Machine-learning estimates, not calculations

Task: estimate the surrogate r²SCAN+rVV10 result for Ce(001) on Ni2B(101) (CuAl2 structure) (remark: this method has passed no lab check, and failed one on pairs that react).
Answer: work of interfacial separation per unit area 3.9 J/m²